These calculated values have been blurred a little, so none is exact

approximate HSE06 run on monoclinic ZrO2 [P21/c], nearest-neighbor pair of Sr on the Zr site and Ca on the Zr site (remark: the host may rearrange around Ca_Zr–Sr_Zr(0); the host may rearrange around Ca_Zr–Sr_Zr(-2)) finished: CBM-referenced depth of ε(0/-2) = 3.41 eV
approximate HSE06 run on bixbyite In2O3, C on O's site next to Mo on In's site (remark: a level of C_O–Mo_In may be missing) finished: energy of the +3/+1 transition below the conduction band bottom = 0.29 eV